In place of calculations or measurements, all entries below give a machine-learned model's estimate of what the named method would yield. Some random noise has been added.

This section concerns N substituting for O with S at a site normally held by O as its nearest neighbour in Al2O3 (C2/m), whose pair binding strength (energy by which the neutral pair lies below its separate neutral constituents) in surrogate HSE06 is 0.00 eV.
We consider the Ta_i defect in the first coordination shell of Bi on the N sublattice in BN (F-43m), for which the surrogate HSE06 pairing energy (isolated neutral defects minus neutral pair, positive if bound) is 0.92 eV.
Based on surrogate HSE06, the association energy (energy released on pairing, with all species neutral) for substitutional As on the Hf site and an extra Na atom between lattice sites on neighbouring sites in monoclinic HfO2 is estimated at 2.1 eV.
Going by surrogate HSE06, the binding energy for Fe at a site normally held by Mo next to substitutional Cl on the S site in monolayer MoS2 (remark: all defects neutral) should be 2.45 eV.
Surrogate HSE06 | substitutional Si on the Ca site and the C_i defect on neighbouring sites in CaF2 | neutral-pair binding energy (positive when the pair is more stable than its separate neutral parts) | 4.60 eV
For the binding energy (energy released when two neutral defects form a neutral pair) of ZnS (F-43m) containing Ti at an interstitial site and a single N atom replacing S as nearest neighbours, surrogate HSE06 yields about 4.6 eV.
Applied to a single Cl interstitial adjacent to In occupying one C site in C, surrogate HSE06 gives the association energy (energy released on pairing, with all species neutral) as about 2.7 eV.
For a system consisting of a defect pair in CdTe (F-43m) with a single N atom replacing Te next to a single P atom replacing Cd, the surrogate HSE06 binding energy (neutral pair relative to its separate neutral parts, positive if bound) is 2.9 eV.
The surrogate HSE06 number for the pair dissociation energy (energy needed to split the neutral pair into isolated neutral defects) of a pair of adjacent defects in zinc-blende GaSb comprising the Ta-on-Ga substitution and the Co-on-Ga substitution is 0.71 eV.
Entry for a vacancy left by a missing O atom immediately neighbouring the S-on-O substitution in GeO2 (P3121): surrogate HSE06 pair binding strength (energy by which the neutral pair lies below its separate neutral constituents) = 0.0 eV.
Using surrogate HSE06, we find that the pairing energy (isolated neutral defects minus neutral pair, positive if bound) for a pair of adjacent defects in α-Al2O3 comprising the Se_O substitutional defect and Ag on the Al sublattice is 1.53 eV.
Surrogate HSE06 puts the neutral binding energy (referenced to the two isolated neutral defects, positive if pairing is favoured) for a pair of adjacent defects in zinc-blende ZnTe comprising a single Se atom replacing Te and one Na atom in an interstitial position at 0.35 eV.
